Estimated by a model fitted to DFT

Within estimated r2SCAN+rVV10, Pm-3m ScPt(110) on Fm-3m NiSi2(111) is found to have a work of separation of 2.8 J/m².

P-421c Pd4S(110) on Fm-3m Ir(111) was studied in estimated r2SCAN+rVV10, where its work of separation equals 4 J/m².

MoSi₂(110) [I4/mmm] on a MnPt(110) [P4/mmm] substrate was studied in estimated r2SCAN+rVV10, where its work of separation equals 3.7 J/m².

ZrSiSe(001) [P4/nmm] on a W₂B(001) [I4/mcm] substrate was studied in estimated r2SCAN+rVV10, where its work of separation equals 2.3 J/m².

Within estimated r2SCAN+rVV10, P-6m2 NbN(10-10) on R-3m KLaS2(10-14) (remark: this method failed a lab check: work of separation) is found to have a work of separation of 0.6 J/m².

ZrPtGe(100) [Pnma] on a Mo₃Ga(100) [Pm-3n] substrate was studied in estimated r2SCAN+rVV10, where its work of separation equals 4.1 J/m².

Within estimated r2SCAN+rVV10, SrTa₂O₆(001) [Pnma] on a PbSe(110) [Fm-3m] substrate is found to have a work of separation of 0.6 J/m².

Be(0001) on top of LaGaO₃(120) (orthorhombic perovskite type) was studied in estimated r2SCAN+rVV10 (remark: this method failed a lab check: a work of adhesion's change between two substrates), where its work of separation equals 1.5 J/m².